Ag4HgGe2S7 (Cc), Ti on Ge's site by ML-r²SCAN with HSE06 band edges (remark: further charges may be stable) → acceptor level (-/0) above Ev 1.64 eV
Sr4Ta2O9 (P63/m), F on O's site by ML-r²SCAN with HSE06 band edges (remark: further charges may be stable) → acceptor level (-/0) above Ev 5.16 eV
Sr2ZnS3 (Pnma), Li substitutional on Zn by ML-r²SCAN with HSE06 band edges (remark: further charges may be stable) → acceptor level (-/0) above Ev 0.51 eV
Sc2GeS5 (Pmm2), vacant Ge site by ML-r²SCAN+rVV10 with HSE06 band edges (remark: further charges may be stable) → acceptor level (-/0) above Ev 1.27 eV
ordered Mg0.125Cd0.875Te (F-43m), Bi substitutional on Te by ML-r²SCAN+rVV10 with HSE06 band edges (remark: further charges may be stable) → acceptor level (-/0) above Ev 0.60 eV
BeAs2 (C2/c), Fe substitutional on As by ML-r²SCAN with HSE06 band edges (remark: further charges may be stable) → acceptor level (-/0) above Ev 0.42 eV
IrSbS (Pbca), N substitutional on S by ML-HSE (remark: further charges may be stable) → acceptor level (-/0) above Ev 0.57 eV
C18H32CdN6O8 (C2), vacant O site by ML-DD-RSH-CAM (remark: further charges may be stable) → acceptor level (-/0) above Ev 7.76 eV
Ba4PaSb3P4O24 (P-31c), vacant Sb site by ML-DD-RSH-CAM (remark: further charges may be stable) → acceptor level (-/0) above Ev 3.18 eV
MgS (Fm-3m), Li substitutional on Mg by ML-r²SCAN with HSE06 band edges (remark: further charges may be stable) → acceptor level (-/0) above Ev 0.43 eV
MgSnAsP (I2_12_12_1), Mo substitutional on As by ML-r²SCAN+rVV10 with HSE06 band edges (remark: further charges may be stable) → acceptor level (-/0) above Ev 1.26 eV
SrAg2SnSeS3 (P1), As substitutional on Se by ML-r²SCAN+rVV10 with HSE06 band edges (remark: further charges may be stable) → acceptor level (-/0) above Ev 0.08 eV
CsK2Ho(PO4)2 (P-3m1), F substitutional on O by ML-HSE (remark: further charges may be stable; 4f levels left out) → acceptor level (-/0) above Ev 4.53 eV
Cu2O (Pn-3m), F substitutional on O by ML-r²SCAN with HSE06 band edges (remark: further charges may be stable) → acceptor level (-/0) above Ev 0.93 eV
SrRuO3 (Cmcm), Ni substitutional on O by ML-r²SCAN with HSE06 band edges (remark: further charges may be stable) → acceptor level (-/0) above Ev 1.36 eV
Ta2PSe10 (P2_12_12), vacant P site by ML-HSE (remark: further charges may be stable) → acceptor level (-/0) above Ev 0.90 eV